Surrogate-model predictions

| Formula | Symmetry | Case | Functional | Remark | Result |
|---|---|---|---|---|---|
| InGaAs2 | P-4m2 | W atom at an interstitial site [+1], ordered zinc-blende | ML-predicted r2SCAN | - | hopping barrier for long-range diffusion 0.73 eV |
| TiSi2 | Fddd | Mn migration by the vacancy mechanism, C54, on Si's site, paired with a vacancy of Si | surrogate r2SCAN | - | migration barrier 1.41 eV |
| beta-SiC | - | Be occupying one Si site immediately neighbouring a single Ge atom replacing Si | surrogate HSE06 | shallow levels aren't counted | energy of the -1/-2 transition above the valence band top 1.29 eV |
| rutile GeO2 | - | Pt atom at an interstitial site in charge state +1 | ML-estimated HSE06 | - | hopping barrier for long-range diffusion 0.69 eV |